Neural-network predictions for known or invented materials (not calculations).

Calculations on monoclinic Gd3BiIBr3O4 (P21) with ML-DFT-HSE06 yield a predicted smallest valence-to-conduction band separation at the same k-point of 4.2 eV.
With ML-DFT-HSE06, we obtain for monoclinic Cs3NbF7 (Cm) a predicted smallest valence-to-conduction band separation at the same k-point of 2.5 eV.
With ML-r²SCAN+rVV10, we obtain for TiGeWO6 (P1) a predicted smallest valence-to-conduction band separation at the same k-point of 1.5 eV.
With ML-DFT-HSE06, we obtain for rhombohedral Sr4W2TcO12 (R-3m) a predicted smallest valence-to-conduction band separation at the same k-point of 2.2 eV.
Calculations on triclinic K3Li2Sn3Ge2P5 (P-1) with ML-r²SCAN+rVV10 yield a predicted smallest valence-to-conduction band separation at the same k-point of 1.3 eV.
Calculations on monoclinic B20H16N2 (P21) with ML-r²SCAN+rVV10 yield a predicted smallest valence-to-conduction band separation at the same k-point of 4.1 eV.
Calculations on monoclinic SrAlF6 (Cm) with ML-DFT-HSE06 yield a predicted smallest valence-to-conduction band separation at the same k-point of 2.8 eV.
With ML-r²SCAN+rVV10, we obtain for triclinic C18H20AgN6O10 (P-1) a predicted smallest valence-to-conduction band separation at the same k-point of 1.7 eV.
With ML-DFT-HSE06, we obtain for NiZn2WO6 (P21/c) a predicted smallest valence-to-conduction band separation at the same k-point of 3.8 eV.
Calculations on monoclinic PbYCu3O4 (P2/c) with ML-DFT-HSE06 yield a predicted smallest valence-to-conduction band separation at the same k-point of 2.5 eV.
Calculations on monoclinic CsMg(N3)3 (C2/c) with ML-DFT-HSE06 yield a predicted smallest valence-to-conduction band separation at the same k-point of 5.2 eV.
With ML-DFT-r2SCAN, we obtain for KVO3 (Pm-3m) a predicted smallest valence-to-conduction band separation at the same k-point of 2.0 eV.
With ML-DFT-HSE06, we obtain for monoclinic BeGaBO4 (Cc) a predicted smallest valence-to-conduction band separation at the same k-point of 6.4 eV.
With ML-r²SCAN+U, we obtain for orthorhombic NaCaVO4 (Cmcm) a predicted smallest valence-to-conduction band separation at the same k-point of 4.1 eV.
With ML-DFT-HSE06, we obtain for monoclinic In2PaI4Br2 (C2/m) a predicted smallest valence-to-conduction band separation at the same k-point of 2.7 eV.
Calculations on monoclinic Mg2WMoO6 (P21/c) with ML-DFT-HSE06 yield a predicted smallest valence-to-conduction band separation at the same k-point of 1.4 eV.
With ML-DFT-HSE06, we obtain for Na2LaSbS4 (C2) a predicted smallest valence-to-conduction band separation at the same k-point of 2.2 eV.
Calculations on monoclinic Be2Ti3O8 (C2/m) with ML-r²SCANh yield a predicted smallest valence-to-conduction band separation at the same k-point of 3.7 eV.
With ML-r²SCAN+rVV10, we obtain for hexagonal WMoTe2Se2 (P-6m2) a predicted smallest valence-to-conduction band separation at the same k-point of 0.7 eV.
With ML-DFT-r2SCAN, we obtain for monoclinic CsHS2O7 (P21/c) a predicted smallest valence-to-conduction band separation at the same k-point of 6.3 eV.
With ML-DFT-HSE06, we obtain for KRbAg4Sb2O8 (P212121) a predicted smallest valence-to-conduction band separation at the same k-point of 1.7 eV.
With ML-DFT-r2SCAN, we obtain for tetragonal Cs2MgBr4 (I4/mmm) a predicted smallest valence-to-conduction band separation at the same k-point of 4.6 eV.
Calculations on rhombohedral K2LiRh3F12 (R-3m) with ML-DFT-r2SCAN yield a predicted smallest valence-to-conduction band separation at the same k-point of 1.6 eV.
With ML-DFT-HSE06, we obtain for hexagonal RbDyGa3Se3S2 (P-6m2) (remark: 4f levels left out) a predicted smallest valence-to-conduction band separation at the same k-point of 2.2 eV.